compound	symmetry	functional	band-gap shift per unit pressure [meV/GPa]
orthorhombic gallium monochloride	Aea2	ML-r2SCAN+rVV10	-230